ML-r²SCAN+rVV10 predicts that a-La0.8Zr0.17Ti0.03O1.6 (remark: a learned potential made the glass) has a formation energy of -3.70 eV/atom.